Estimates, from a fitted model

For each compound: ML-estimated formation enthalpy [eV/atom]; ML-estimated Debye temperature [K]; ML-estimated thermal conductivity κ [W/(m K)]; ML-estimated highest optical phonon frequency [cm⁻¹]; ML-estimated bulk modulus B [GPa]
ytterbium silicide YbSi$_6$ is -0.19 441 13.6 473 100
neodymium sodium oxide NdNa$_3$O$_3$ is -2.37 425 2.87 501 70
scandium aluminum tungsten oxide ScAl$_3$WO$_9$ is -3.15 652 4.16 931 190
CeGeO$_4$ is -2.84 438 8.0 760 170
Cr$_7$HO$_{11}$ is -2.25 667 7.0 1019 220
F$_6$Rb$_2$S is -2.25 189 0.88 654 16
Ta-Ga compound Ta$_2$Ga$_5$ is -0.22 352 13.0 271 130
Rb-Sc-Pd compound Rb$_2$Sc$_3$Pd$_9$ is -0.62 237 31.7 250 90
niobium hydride NbH$_3$ is -0.08 488 30.3 1693 130
BaF$_{12}$Sb$_2$ is -2.80 233 1.37 701 22
sodium zinc telluride Na$_6$ZnTe$_4$ is -0.99 190 1.13 208 22
K$_3$NO$_3$W is -1.79 232 1.30 1097 29
bismuth phosphide BiP is -0.02 184 7.7 276 44
As$_2$Mn$_4$O$_7$ is -1.79 375 2.45 747 79
barium boride BaB is -0.17 187 4.15 593 24
La3Si11 is -0.42 408 21.7 441 90
Bi$_2$Br$_9$Cl$_{12}$Cs$_3$ is -0.95 111 0.402 310 10
Fe$_2$O$_5$Si is -2.21 602 7.5 1010 160
Fe$_4$SSe$_3$ is -0.41 217 3.65 344 36
As$_2$H$_2$O$_5$Rb$_2$ is -1.52 228 1.10 1811 20
EuBiO3 is -2.44 302 2.74 554 110
YSb2 is -0.86 237 11.0 175 60
B$_2$Fe$_6$K$_2$O$_{25}$Ti$_6$ is -2.56 532 3.10 1060 160
Co$_2$OZr is -1.27 433 16.0 417 200
AsFe$_3$Se$_4$ is -0.37 254 2.19 313 47
holmium thallium oxide HoTlO$_3$ is -2.37 318 3.83 594 150
nickel hydride NiH$_2$ is 0.01 589 40.3 1176 140
SbIO is -0.93 157 1.51 519 26
Gd3AlO6 is -3.74 419 3.06 734 150
ErIO is -2.99 201 3.07 505 41
CsF$_7$FeLaRb is -3.36 257 0.99 504 44
iron arsenide FeAs$_3$ is -0.21 407 6.1 343 120